Estimates, from a fitted model

Each compound, then its ML-estimated Debye temperature [K]
GeNSr: 325
Li2ZrSn: 334
Fe1.5Rh0.5 (space group Pm-3m): 373
Mn3.31Sn0.69: 333
HoTaRuS6: 274
CaC2Zn10: 321
V3Ga0.4Sn0.6: 400
AgCCl6H3 (space group C2/c): 150